A fitted model's guesses for known or invented materials (not simulated directly)

Calculations on a pair of Al_As and As_Al antisite defects in rhombohedral CdAlAsSe (R3c) (charge: 0) with ML-r2SCAN+rVV10 yield a swap energy ΔE_swap for two nearby atoms of 3.40 eV. With ML-r²SCAN, we obtain for Al4SnSiP4 (Pmn21) an isotopically pure average lattice thermal conductivity at 300 K (r2SCAN, BTE) of 38 W/m-K. Calculations on Al and Ga on each other's sites in AlGaAg2Te4 (P63mc) (charge: 0) with ML-r²SCAN yield a swap energy ΔE_swap for two nearby atoms of -0.07 eV. With ML-HSE, we obtain for the (0001) face of rhombohedral Na3Sc3ZrS8 (R-3m) (from the bulk band edges) an IP of 3.70 eV. Calculations on rhombohedral V5Zn2C3 (R-3m) with ML-r²SCAN yield an αV/3 at 300 K of 7.7 10⁻⁶/K. With ML-r2SCAN+rVV10, we obtain for amorphous Al–C (64 at.% Al and 36 at.% C, mass density 2.203 g cm⁻³) (remark: a learned potential made the glass) an energy of formation from the elements of 0.18 eV atom⁻¹. With ML-r2SCAN+rVV10, we obtain for bilayer ZrCl2 (remark: this method failed a lab check) an ideal work of separation of 0.251 J m⁻². With ML-r²SCAN, we obtain for the V3Sb/AlGaN2 (000-1) contact an energy per unit interface area of 0.86 J m⁻². With ML-r2SCAN+rVV10, we obtain for monoclinic Ba2Y2InCuS7 (P21/m) a mh* of 1.83 m₀. With ML-r²SCAN, we obtain for amorphous Al81Cr19 oxide (remark: a learned potential made the glass) a total dielectric constant (electronic + ionic) of 10.1. With ML-r2SCAN+rVV10, we obtain for an Ag2SO4 (011) [Fddd]/PbO (100) [Pbcm] junction (remark: this method failed a lab check) a work of separation W_sep of 0.54 J m⁻². Calculations on an Al0.75Ga0.25As0.1875P0.8125/In0.1875Al0.375Ga0.4375As heterostructure on a (001) In0.125Ga0.875As substrate with ML-HSE06+SOC (remark: this method failed a lab check) yield a valence band step from In0.1875Al0.375Ga0.4375As to Al0.75Ga0.25As0.1875P0.8125 of -0.43 eV. With ML-r²SCAN, we obtain for the (1 0 0) face of orthorhombic BiMg2O2(PO4) (Pnma) a surface formation energy of 0.97 J m⁻². Calculations on a dilute Al solute in Cu (Fm-3m) with ML-r²SCAN yield an enthalpy of solution from the pure element of -0.76 eV. With ML-r²SCAN, we obtain for a dilute Sr dopant in cubic Au (Fm-3m) an enthalpy of solution from the pure element of -1.39 eV. With ML-r2SCAN+rVV10, we obtain for P42/mnm RuO2(110) on Pm-3m PrHg(110) (remark: this method failed a lab check) a work of separation W_sep of 3.52 J m⁻².